Machine-learning estimates, not calculations

estimated HSE06 predicts that an extra, interstitial chromium atom beside an As_O substitution in α-Al2O3 has a complex binding energy for total charge -1 of 0.78 eV. surrogate HSE06 predicts that the As_Hf-C_Hf pair in polar orthorhombic HfO2 has a binding energy with the Fermi level at the conduction band's bottom of -0.17 eV.